Ga36PN35 (P3m1) by ML-r2SCAN → enthalpy of formation -0.7 eV/atom
Fd-3m Lu2Ti2O7(110) on R-3m B6O(01-12) by ML-r²SCAN+rVV10 with HSE06 band edges → valence band offset ΔEv (positive if lower in B6O) -2.4 eV
Bi3MnO6 (Cmc21) by ML-r²SCAN+U (remark: without LO-TO splitting) → highest phonon wavenumber at q = 0 (without LO–TO splitting) 622 1/cm
Cr2Ga2C (P-3m1) by ML-PBEsol → elastic shear modulus 94 GPa
AgBi2InS5 (C2/m) by ML-HSEsol (remark: without LO-TO splitting) → highest phonon wavenumber at q = 0 (without LO–TO splitting) 319 1/cm
DyIr2Ti2(001) slab (P4/nmm) by ML-r2SCAN → vacuum work function 3.2 eV
Sc7Pd2Te2 (Imm2) by ML-r2SCAN → predicted energy gap 0.0 eV
Ti2In5/SiGe(001) by ML-r2SCAN → interfacial energy γ 0.8 J m-2
Fe8Pd2Pt3Rh3 (C2/m) by ML-r2SCAN → enthalpy of formation -0.2 eV/atom
PmSmMgSiO6 (P21) by ML-r2SCAN → electronic dielectric constant 4.0
amorphous Sb17Ge14Te69 by ML-r²SCAN+D3 (remark: a learned potential made the glass) → predicted electronic gap not counting tail states 0.9 eV
YInSe2(0001) slab (R-3m) by an ML model of the study of adsorption in HSE06+D4 (starting from r²SCAN's structures) → carbon adsorption energy E_ads at the HSE06-D4 level 4.8 eV
CaLa3Sn4 (P4/mmm) by ML-r2SCAN → elastic shear modulus 24 GPa
P63/mmc NbSe2(0001) on R3m ZrCl2(0001) by ML-r²SCAN+rVV10 (remark: this method failed a lab check) → work of separation W_sep 0.4 J m-2
melt-quenched amorphous Sn0.67Ge0.21Zn0.07Al0.05O1.905 by ML-r2SCAN (remark: a learned potential made the glass) → static relative permittivity 13
MnAlGe(111) slab (P4/nmm) by ML-PBEsol → vacuum work function 4.5 eV